{"formula": "AlGaSb2 (110) with an ErS overlayer", "xc": "ML-r2SCAN with HSE06 band edges", "remark": "this method failed a lab check; 4f levels left out", "n-type Schottky barrier [eV]": 0.64}
{"formula": "In2AsP (001) with a HfIr3 overlayer", "xc": "ML-r2SCAN with HSE06 band edges", "remark": "this method failed a lab check", "n-type Schottky barrier [eV]": 0.02}
{"formula": "Si (111) with an IrO2 overlayer, with segregated Cl", "xc": "ML-r2SCAN with HSE06 band edges", "remark": "this method failed a lab check", "n-type Schottky barrier [eV]": 0.45}
{"formula": "c-BN (110) with a HfAl3 overlayer", "xc": "ML-r2SCAN with HSE06 band edges", "remark": "this method failed a lab check", "n-type Schottky barrier [eV]": 2.73}
{"formula": "Au5Sn on Ge(110)", "xc": "ML-r2SCAN with HSE06 band edges", "remark": "this method failed a lab check", "n-type Schottky barrier [eV]": 0.69}
{"formula": "3C-SiC (110) with a MgCu2 overlayer", "xc": "ML-r2SCAN with HSE06 band edges", "remark": "this method failed a lab check", "n-type Schottky barrier [eV]": 0.75}
{"formula": "Ga2AsSb (001) with a TiPdGe overlayer", "xc": "ML-r2SCAN with HSE06 band edges", "remark": "this method failed a lab check", "n-type Schottky barrier [eV]": 0.10}
{"formula": "Ti2Ga on AlGaAs2(001)", "xc": "ML-r2SCAN with HSE06 band edges", "remark": "this method failed a lab check", "n-type Schottky barrier [eV]": 0.82}